Machine-learning estimates, not calculations

Q: What does ML-predicted r2SCAN+rVV10 give for NbRu(101) (P4/mmm) with an Ir<sub>2</sub>Si(001) (Pnma) overlayer?
A: The W<sub>sep</sub> is 4.7 J m⁻².

Task: estimate the ML-predicted r2SCAN+rVV10 result for Sr<sub>3</sub>GeO(100) (Pnma) with a pentatitanium trisilicide (10-10) (P6<sub>3</sub>/mcm) overlayer (remark: this method failed a lab check: work of separation).
Answer: W<sub>sep</sub> 1.5 J m⁻²

Q: What does ML-predicted r2SCAN+rVV10 give for Pnma MoGe2(001) on Fm-3m TbTe(100)?
A: The W<sub>sep</sub> is 1.7 J m⁻².

Task: estimate the ML-predicted r2SCAN+rVV10 result for magnesium(0001) bonded to Pb-terminated lead titanate (100) (remark: this method failed a lab check: a work of adhesion's change between two substrates).
Answer: W<sub>sep</sub> 0.6 J m⁻²

Task: estimate the ML-predicted r2SCAN+rVV10 result for Bi<sub>2</sub>GeO<sub>5</sub>(100) (Cmc2<sub>1</sub>) with a calcium hydride chloride (001) (P4/nmm) overlayer.
Answer: W<sub>sep</sub> 0.6 J m⁻²

Task: estimate the ML-predicted r2SCAN+rVV10 result for strontium metaniobate (101) (P2<sub>1</sub>/c) with a Cu<sub>3</sub>Sn(001) (Pmmn) overlayer (remark: this method failed a lab check: work of separation).
Answer: W<sub>sep</sub> 0.8 J m⁻²

Q: What does ML-predicted r2SCAN+rVV10 give for R-3m B6As(10-11) on Imma Zn2SnO4(010) [spinel (110)]?
A: The W<sub>sep</sub> is 3.4 J m⁻².

Q: What does ML-predicted r2SCAN+rVV10 give for P6/mmm ThIr5(0001) on I-42m Cu2CdSnTe4(001) (remark: this method failed a lab check: work of separation)?
A: The W<sub>sep</sub> is 2.3 J m⁻².

Q: What does ML-predicted r2SCAN+rVV10 give for lanthanum oxytelluride (102) (I4/mmm) with a lead titanate (100) (P4mm) overlayer?
A: The W<sub>sep</sub> is 1.6 J m⁻².

Task: estimate the ML-predicted r2SCAN+rVV10 result for Pm-3m MgPd(100) on I41/a ZrGeO4(001) (remark: this method failed a lab check: work of separation).
Answer: W<sub>sep</sub> 2 J m⁻²

Task: estimate the ML-predicted r2SCAN+rVV10 result for ditungsten carbide (010) (Pbcn) with a tantalum disulfide (0001) (P6<sub>3</sub>/mmc) overlayer.
Answer: W<sub>sep</sub> 2.3 J m⁻²

Q: What does ML-predicted r2SCAN+rVV10 give for Rh(111) on BeAl2O4(101) (olivine structure) (remark: this method failed a lab check: a work of adhesion's change between two substrates)?
A: The W<sub>sep</sub> is 1.4 J m⁻².

Q: What does ML-predicted r2SCAN+rVV10 give for CsS(011) (Immm) with a LaCuO<sub>2</sub>(01-12) (R-3m) overlayer?
A: The W<sub>sep</sub> is 0.6 J m⁻².

Q: What does ML-predicted r2SCAN+rVV10 give for R-3c Ni3C(11-23) on Pm-3n W(100)?
A: The W<sub>sep</sub> is 5.5 J m⁻².

Task: estimate the ML-predicted r2SCAN+rVV10 result for Pnma LaRhO3(001) on F-43m AlP(110).
Answer: W<sub>sep</sub> 2.6 J m⁻²

Task: estimate the ML-predicted r2SCAN+rVV10 result for barium(110) bonded to tantalum hemicarbide (01−12) (remark: this method has passed no lab check, and failed one on pairs that react).
Answer: W<sub>sep</sub> 1.8 J m⁻²

Task: estimate the ML-predicted r2SCAN+rVV10 result for Fm-3m HgF2(110) on P42/mnm CoF2(110).
Answer: W<sub>sep</sub> 0.8 J m⁻²

Task: estimate the ML-predicted r2SCAN+rVV10 result for P63/mmc Tl(10-10) on F-43m ZnS(100) (remark: this method failed a lab check: work of separation).
Answer: W<sub>sep</sub> 0.6 J m⁻²

Q: What does ML-predicted r2SCAN+rVV10 give for magnesium tungstate (110) (P2/c) with an AuSn(10-11) (P6<sub>3</sub>/mmc) overlayer (remark: this method failed a lab check: work of separation)?
A: The W<sub>sep</sub> is 0.4 J m⁻².

Q: What does ML-predicted r2SCAN+rVV10 give for sodium(110) bonded to Sc-terminated scandium diboride (11−21) (remark: this method has passed no lab check, and failed one on pairs that react)?
A: The W<sub>sep</sub> is 0.8 J m⁻².

Q: What does ML-predicted r2SCAN+rVV10 give for barium(110) bonded to scandium diboride (10−11) (remark: this method has passed no lab check, and failed one on pairs that react)?
A: The W<sub>sep</sub> is 1.5 J m⁻².

Task: estimate the ML-predicted r2SCAN+rVV10 result for calcium orthostannate (010) (Pbam) with a magnesium(10-11) (P6<sub>3</sub>/mmc) overlayer (remark: this method failed a lab check: work of separation).
Answer: W<sub>sep</sub> 3.1 J m⁻²

Q: What does ML-predicted r2SCAN+rVV10 give for strontium stannate (010) (Pnma) with a barium zirconate (100) (Pm-3m) overlayer?
A: The W<sub>sep</sub> is 2.8 J m⁻².

Q: What does ML-predicted r2SCAN+rVV10 give for ScNiSb(100) (F-43m) with a hafnium digermanide (010) (Cmcm) overlayer (remark: this method failed a lab check: work of separation)?
A: The W<sub>sep</sub> is 2.4 J m⁻².

Q: What does ML-predicted r2SCAN+rVV10 give for beryllium aluminate (100) (Pnma) with a TbHg(111) (Pm-3m) overlayer (remark: this method failed a lab check: work of separation)?
A: The W<sub>sep</sub> is 2.6 J m⁻².

Task: estimate the ML-predicted r2SCAN+rVV10 result for P-3m1 HfTe2(0001) on P-31m Ta2N(0001).
Answer: W<sub>sep</sub> 1.6 J m⁻²

Task: estimate the ML-predicted r2SCAN+rVV10 result for Cmme Pb2OClF(010) on I4mm Pb2ZrTiO6(110) [perovskite (100)].
Answer: W<sub>sep</sub> 0.6 J m⁻²

Q: What does ML-predicted r2SCAN+rVV10 give for Pm-3m HoMg(100) on R-3m Ti8C5(01-12)?
A: The W<sub>sep</sub> is 2.3 J m⁻².

Task: estimate the ML-predicted r2SCAN+rVV10 result for Sb<sub>2</sub>TeSe<sub>2</sub>(0001) (R3m) with an Ir<sub>4</sub>Si<sub>5</sub>(001) (P2<sub>1</sub>/m) overlayer (remark: this method failed a lab check: work of separation).
Answer: W<sub>sep</sub> 0.8 J m⁻²

Q: What does ML-predicted r2SCAN+rVV10 give for cadmium fluoride (111) (Fm-3m) with a niobium nitride (10-11) (P-6m2) overlayer (remark: this method failed a lab check: work of separation)?
A: The W<sub>sep</sub> is 2.3 J m⁻².

Task: estimate the ML-predicted r2SCAN+rVV10 result for Im-3m Cr(100) on Pbcn W2C(101).
Answer: W<sub>sep</sub> 4.9 J m⁻²

Q: What does ML-predicted r2SCAN+rVV10 give for hafnium oxide (001) (P4<sub>2</sub>/nmc) with an AlInAs<sub>2</sub>(001) (P-4m2) [zincblende (100)] overlayer?
A: The W<sub>sep</sub> is 0.6 J m⁻².